# Learned estimates of DFT results for possibly hypothetical materials

With ML-r2SCAN, we obtain for Ir13Fe3 (Amm2) a cohesive energy per atom of 6.73 eV atom⁻¹.